Surrogate-model predictions

Fm-3m Li2O(111) on I41/a CaZnF4(101) by ML-r2SCAN+rVV10 → work of separation 0.9 J/m²
MoP(10-11) grown on Ru(10-11) by ML-r2SCAN+rVV10 → work of separation 4.78 J/m²
Pnma CoB(210) on Fm-3m YSe(100) by ML-r2SCAN+rVV10 → work of separation 2.42 J/m²
P63/mmc Zr(10-10) on Fd-3m MgCu2(100) by ML-r2SCAN+rVV10 → work of separation 3.36 J/m²
film of CuZn(110) on WO3(−101) (monoclinic tungsten trioxide structure) by ML-r2SCAN+rVV10 (remark: this method failed a lab check: a work of adhesion's change between two substrates) → work of separation 0.83 J/m²
P-31m Ta2N(0001) on I4/mcm Ta2Si(112) by ML-r2SCAN+rVV10 → work of separation 5.34 J/m²
MoO3(100) grown on Cu2ZnSnS4(001) by ML-r2SCAN+rVV10 → work of separation 0.7 J/m²
CuGaSe2(110) grown on AgCl(110) by ML-r2SCAN+rVV10 → work of separation 0.83 J/m²
monoclinic Al2O3(100) grown on AlInAs2(001) [zincblende (100)] by ML-r2SCAN+rVV10 → work of separation 0.5 J/m²
Pm-3m TiRu(100) on Pbcn FeAl3Si2(001) by ML-r2SCAN+rVV10 → work of separation 5.45 J/m²
SmRh(110) grown on Sr3Sn2O7(100) by ML-r2SCAN+rVV10 (remark: this method failed a lab check: work of separation) → work of separation 1.57 J/m²
Mn2Au(001) grown on Ta(110) by ML-r2SCAN+rVV10 → work of separation 4.07 J/m²
LaCu2(10-11) grown on SrHg(110) by ML-r2SCAN+rVV10 → work of separation 1.52 J/m²
Co2AlSi2(0001) grown on WP2(111) by ML-r2SCAN+rVV10 → work of separation 2.44 J/m²
I41/amd Sn(101) on R-3c Fe2O3(10-11) by ML-r2SCAN+rVV10 (remark: this method failed a lab check: work of separation) → work of separation 1.19 J/m²
P-4m2 InGaP2(100) [zincblende (110)] on Fm-3m NaCl(100) by ML-r2SCAN+rVV10 → work of separation 0.35 J/m²